Rough figures, taken from calculations and perturbed at random

Within approximate HSE, substitutional Ti on the Hf site adjacent to a vacancy on the O sublattice (TiHf–VO) in ferroelectric orthorhombic hafnium oxide is found to have a binding energy (E_F at the CBM, energy cost of separating the pair) of -0.43 eV.